The numbers that follow are not calculations or measurements: all are machine-learned estimates of what the specified method would give. Some random noise has been added.

The ML-predicted r2SCAN result for the dopant segregation energy (best interface site relative to the semiconductor interior, negative if the interface is preferred) of Pd5B2 on Si(001) with the Cr_i defect at the interface (remark: an idealized interface) is about -1.3 eV.
With ML-predicted HSE06, the binding energy (neutral pair relative to its separate neutral parts, positive if bound) for one Zn atom in an interstitial position adjacent to an interstitial Ru atom in CeO2 is about 0.42 eV.
The ML-predicted HSE06 value of the defect-pair binding energy (all species neutral, positive for attraction) for the nearest-neighbour pair of substitutional Sb on the O site and a single Cr atom replacing Al in Al2O3 (R-3c) is 1.0 eV.
For the Os(0001)/B-type pentoxide-type Nb2O5(111) stack with 4.0e14 atoms/cm² of Al between the layers (remark: not checked against measurements), we find the ML-predicted r2SCAN work of separation after relaxation to be 1.8 J/m².
According to ML-predicted r2SCAN, the segregation energy per dopant atom for substitutional P on the Ge site at the interface that Ge(110) forms with Sr5Ge3 (remark: an idealized interface) equals about -1.5 eV.
For Ru at an interstitial site bound to a vacant site bordered by two B in substitutional positions in silicon, the incremental binding energy (separate cluster and interstitial minus the combined complex, all neutral) at the ML-predicted HSE06 level of theory is 3.99 eV.
